Estimates, from a fitted model

# ML-estimated refractive index n; ML-estimated band-gap energy [electron volts]; ML-estimated compression modulus [GPa]; ML-estimated Debye temperature [K]
Al2S12Si3Sr3, 2.2, 4.02, 47.5, 333
Na2O8S2Sr, 1.5, 7.51, 47.2, 397
AsRb3S4, 1.9, 2.98, 17.4, 163
copper mercury fluoride Cu2HgF4, 1.9, 2.58, 53, 179
K2CuBr4, 1.8, 1.70, 15.1, 140
BCl3GeH4, 1.6, 5.45, 8.3, 183
As2H2O6Ti, 2.0, 3.35, 31.0, 330
F26Li3Te2V3, 1.6, 3.50, 18.6, 252
chromium tin oxide CrSnO4, 2.5, 1.53, 207, 575
Na0.52Li1.48MgC2O6, 1.6, 6.48, 70, 565
Ba0.0584Sr0.119Cd0.2336Pb0.589F2, 1.7, 5.32, 62, 239
Al2F12H8HfN2, 1.4, 8.25, 43.2, 413
Br4K2O12Pd, 1.8, 2.43, 18.4, 213
mercury hydride HgH2, 2.1, 3.70, 14.6, 134
Sb8Se9O3, 3.9, 1.24, 30.3, 186
rubidium chromium sulfide Rb2CrS4, 2.2, 1.62, 16.0, 175
PbHf0.9Ti0.1O3, 2.4, 3.66, 117, 326
AlAs0.1Sb0.9, 3.3, 1.61, 58, 302
BrLiO3, 1.7, 5.66, 30.4, 322
Ba2Ca8O24P5Tb, 1.7, 6.66, 97, 490
Ba2HFeB4O10, 1.7, 2.85, 68, 394
cesium zinc chromium oxide Cs2Zn2Cr3O12, 1.9, 2.25, 26.3, 251
Rb0.83Na0.17MgF3, 1.4, 10.83, 68, 456
H2O2Sr, 1.6, 6.17, 31.8, 337